Surrogate-model predictions

diamond cubic Si (Fd-3m), substitutional Au atom paired with a substitutional Pt atom / ML-predicted HSE06 / binding energy Eb (isolated defects minus complex) for neutral defects: 1.48 eV
wurtzite GaN (P63mc), substitutional Lu on the Ga site paired with a Ga-site vacancy / ML-HSE06 / binding energy Eb (isolated defects minus complex) for Lu_Ga⁰ + V_Ga⁻³ ⇌ (Lu_Ga-V_Ga)⁻³: 0.51 eV
theta-Al2O3 (C2/m), Mg on Al's site next to Y on Al's site / ML-predicted HSE06 / binding energy Eb (isolated defects minus complex) for Fermi energy at the valence band edge: 0.19 eV
4H-SiC (P63mc), substitutional Y on the Si site paired with a C interstitial / ML-predicted HSE06 / binding energy Eb (isolated defects minus complex) for Y_Si⁺¹ + C_i⁺² ⇌ (Y_Si-C_i)⁺³: 1.31 eV
A-type La2O3, substitutional Na on the La site paired with substitutional Sn on the La site / ML-HSE06 / binding energy Eb (isolated defects minus complex) for Na_La⁻² + Sn_La⁻¹ ⇌ (Na_La-Sn_La)⁻³: 0 eV
CuAu-I ordered GaInAs2, substitutional Mg on the In site paired with substitutional Mg on the In site, ordered alloy phase / ML-HSE06 / binding energy Eb (isolated defects minus complex) for Mg_In⁻¹ + Mg_In⁻¹ ⇌ (Mg_In-Mg_In)⁻²: -0.3 eV
bromellite (BeO), substitutional Ag on the Be site paired with O on the Be site / estimated HSE06 / binding energy Eb (isolated defects minus complex) for Ag_Be⁻¹ + O_Be⁰ ⇌ (Ag_Be-O_Be)⁻¹: 1.15 eV
alpha-quartz SiO2, interstitial F paired with interstitial vanadium / ML-predicted HSE06 / binding energy Eb (isolated defects minus complex) for F_i⁻¹ + vanadium_i⁺¹ ⇌ (F_i-vanadium_i)⁰: 1.63 eV
monoclinic HfO2, substitutional C on the O site paired with substitutional Na on the Hf site / ML-HSE06 / binding energy Eb (isolated defects minus complex) for Fermi level at the host's own trapped hole's level: 2.3 eV
zincblende SiGe, substitutional W on the Ge site paired with interstitial F, ordered alloy phase / ML-HSE06 / binding energy Eb (isolated defects minus complex) for W_Ge⁺² + F_i⁻¹ ⇌ (W_Ge-F_i)⁺¹: 1.06 eV
c-In2O3, substitutional Be on the In site paired with interstitial H / estimated HSE06 / binding energy Eb (isolated defects minus complex) for Fermi level at the host's own trapped hole's level: -0.09 eV
2H-AlN, substitutional As on the N site paired with substitutional Re on the Al site / estimated HSE06 / binding energy Eb (isolated defects minus complex) for As_N⁰ + Re_Al⁻¹ ⇌ (As_N-Re_Al)⁻¹: 0.88 eV
zircon (ZrSiO4), substitutional Re on the Si site paired with substitutional Zn on the Si site / ML-estimated HSE06 / binding energy Eb (isolated defects minus complex) for Re_Si⁺¹ + Zn_Si⁻² ⇌ (Re_Si-Zn_Si)⁻¹: 0.78 eV
ZnGaInO4 (P2/m), substitutional Ca on the In site paired with substitutional Si on the Ga site, ordered alloy phase / estimated HSE06 / binding energy Eb (isolated defects minus complex) for Ca_In⁰ + Si_Ga⁺¹ ⇌ (Ca_In-Si_Ga)⁺¹: 0.21 eV
fluorite CaF2, substitutional Nb on the Ca site paired with interstitial Ni / surrogate HSE06 / binding energy Eb (isolated defects minus complex) for neutral defects: 0.89 eV
zincite (ZnO), substitutional B on the Zn site paired with a Zn interstitial / estimated HSE06 / binding energy Eb (isolated defects minus complex) for Fermi energy at mid-gap: -0.15 eV
monoclinic ZrO2, substitutional Cl on the O site paired with substitutional Nb on the Zr site / ML-predicted HSE06 / binding energy Eb (isolated defects minus complex) for Cl_O⁺¹ + Nb_Zr⁰ ⇌ (Cl_O-Nb_Zr)⁺¹: 0.29 eV
beta-Si3N4 (P63/m), La on Si's site next to Nb on Si's site / ML-HSE06 / binding energy Eb (isolated defects minus complex) for La_Si⁺¹ + Nb_Si⁺¹ ⇌ (La_Si-Nb_Si)⁺²: 0.24 eV
monoclinic Ga2O3, substitutional Hf on the Ga site paired with substitutional Mo on the Ga site / ML-predicted HSE06 / binding energy Eb (isolated defects minus complex) for Fermi energy at mid-gap: -0.32 eV
zinc-blende GaAs (F-43m), Ga on As's site next to Hf on Ga's site / estimated HSE06 / binding energy Eb (isolated defects minus complex) for Ga_As⁻¹ + Hf_Ga⁺¹ ⇌ (Ga_As-Hf_Ga)⁰: 0.61 eV
HfZrO4 (Pc), Sc on Zr's site next to Si on Hf's site, an ordered alloy / surrogate HSE06 / binding energy Eb (isolated defects minus complex) for neutral defects: 0.62 eV
tetragonal TiSrO3, substitutional Cl on the O site paired with a Ti-site vacancy / ML-HSE06 / binding energy Eb (isolated defects minus complex) for neutral defects: 3.28 eV
rhombohedral AlLaO3 (R-3c), substitutional C on the O site paired with substitutional Hf on the Al site / estimated HSE06 / binding energy Eb (isolated defects minus complex) for C_O⁻² + Hf_Al⁺¹ ⇌ (C_O-Hf_Al)⁻¹: 0.69 eV
rutile TiO2 (P42/mnm), Mg on Ti's site next to Si on Ti's site / ML-estimated HSE06 / binding energy Eb (isolated defects minus complex) for Mg_Ti⁻² + Si_Ti⁰ ⇌ (Mg_Ti-Si_Ti)⁻²: 0.1 eV